A fitted model's guesses for real and hypothetical materials

CuYCaS3 (space group Pc); ML-r²SCAN; electronic dielectric constant: 6.37
ZrI4 (zirconium(IV) iodide) (space group P2/c); ML-HSE; electronic dielectric constant: 4.73
Cu2Ti2SiCO10 (space group P2_12_12_1); ML-HSE; electronic dielectric constant: 3.92
WFeYNaO6 (space group P2_1); ML-HSE06, on the structure from r2SCAN+U; electronic dielectric constant: 4.42
ordered Na1.5Li0.5Mg2BiP3O12 (space group C2); ML-r²SCAN; electronic dielectric constant: 3.02
C6H6N2O8U (space group Pc); ML-HSE; electronic dielectric constant: 2.77
ZrGa2MgN4 (space group Pmmm); ML-r2SCANh; electronic dielectric constant: 6.28
TiCoMgO6 (space group P312); ML-HSE; electronic dielectric constant: 6.87